rhombohedral CuGeIn4S8 (R3m) by ML-r2SCAN meta-GGA -> transverse sound speed 2.32 km/s
triclinic C12H16I3NaMnO15 (P1) by ML-r2SCAN+U+rVV10 -> transverse sound speed 1.83 km/s
trigonal Al3V2W4 (P-3m1) by ML-r2SCAN meta-GGA -> transverse sound speed 2.95 km/s
hexagonal GaRh4ScZn2 (P-62c) by ML-r2SCAN meta-GGA -> transverse sound speed 2.63 km/s